Surrogate-model predictions:

* ZrTaOs [Imma, no. 74], (001) face: ML-r²SCAN surface energy 2.78 J/m2
* ScTiRh [P4/nmm, no. 129], (101) face: ML-r²SCAN surface energy 1.77 J/m2